- two-layer InGaSe₃ slab: ML-r2SCAN+rVV10 (remark: this method failed a lab check) work of adhesion (Wad) 0.255 J/m²
- amorphous Mg0.8Al0.2O1.1 on GaAs: ML-r2SCAN with hybrid band edges (remark: a learned potential made the glass; this method failed a lab check) conduction-band offset ΔEc (Mg₀.₈Al₀.₂O₁.₁ relative to GaAs) 1.68 eV
- Sr2Sb3P3H2Pb6 (C2/c): ML-HSE06 estimated energy band gap 0.57 eV
- NiP₂F₈ (C2/m, No. 12): ML-r2SCAN+rVV10 electron effective mass 10.8 m₀
- Zr₂Ni₂InSb (Pm, No. 6): ML-r2SCAN+rVV10, quasi-harmonic to first order αV/3 at 300 K (r2SCAN) 8.1 ppm/K
- RhSbO4 (Pnc2), O vacancy: ML-r2SCAN with HSE06 band edges (remark: further charges may be stable) acceptor ionization energy (0/−1) 1.87 eV
- Zn₀.₃₆W₀.₂₄Ga₀.₂₁Si₀.₁₉O₁.₇₇₅ glass: ML-r2SCAN+rVV10 (remark: a learned potential made the glass) formation energy per atom -2.16 eV/atom
- Ge–As glass (40 at.% Ge and 60 at.% As): ML-r2SCAN (remark: a learned potential made the glass) static relative permittivity 19.5